Values estimated by a neural network for materials that may not exist (not calculations).

We ran ML-r²SCAN on Cs24Pr7YBi16O48 (space group P-3m1, no. 164) (remark: 4f levels left out) and found that its estimated band gap Eg is 3.08 eV.
We ran an ML model of a learned potential on germanium-antimony-tellurium-selenium glass (35 at.% Ge, 20 at.% Sb, 15 at.% Te and 30 at.% Se) and found that its specific mass is 5.17 g/cm^3.